A fitted model's guesses (not simulated directly)

We ran ML-r2SCAN meta-GGA on Cu<sub>2</sub>CaSr<sub>3</sub> (P4/mmm) and found that its v<sub>l</sub> is 3.30 km s⁻¹.
We ran ML-r2SCAN meta-GGA on Au<sub>25</sub>SnY<sub>15</sub>La<sub>3</sub> (Cmmm) and found that its v<sub>l</sub> is 3.39 km s⁻¹.
We ran ML-r2SCAN meta-GGA on Ga<sub>2</sub>InZn<sub>2</sub>Hf (I-42d) and found that its v<sub>l</sub> is 4.27 km s⁻¹.
When PdPt<sub>2</sub>Mg<sub>3</sub>Si<sub>3</sub> (P-62m) is calculated with ML-r2SCAN meta-GGA, the v<sub>l</sub> is 5.03 km s⁻¹.
When Y<sub>2</sub>CaO<sub>6</sub> (Pnma) is calculated with ML-r2SCAN meta-GGA, the v<sub>l</sub> is 6.65 km s⁻¹.
We ran ML-r2SCAN meta-GGA on Pd<sub>2</sub>In<sub>5</sub>Y<sub>11</sub>Ca<sub>14</sub> (R3m) and found that its v<sub>l</sub> is 4.01 km s⁻¹.
When GeBr<sub>2</sub> (germanium dibromide) (P2<sub>1</sub>/c) is calculated with ML-r2SCAN+rVV10, the v<sub>l</sub> is 2.33 km s⁻¹.
We ran ML-r2SCAN meta-GGA on Tl<sub>2</sub>AuBaP (I4mm) and found that its v<sub>l</sub> is 2.86 km s⁻¹.
We ran ML-r2SCAN+rVV10 on CuZnSb<sub>2</sub>As<sub>2</sub> (C2/c) and found that its v<sub>l</sub> is 3.81 km s⁻¹.
When Mo5B6 (Cmmm) is calculated with ML-r2SCAN meta-GGA, the v<sub>l</sub> is 8.44 km s⁻¹.
We ran ML-r2SCAN meta-GGA on AgInV2O7 (P21/c) and found that its v<sub>l</sub> is 5.01 km s⁻¹.
When USiP (Cmcm) is calculated with ML-r2SCAN meta-GGA, the v<sub>l</sub> is 4.85 km s⁻¹.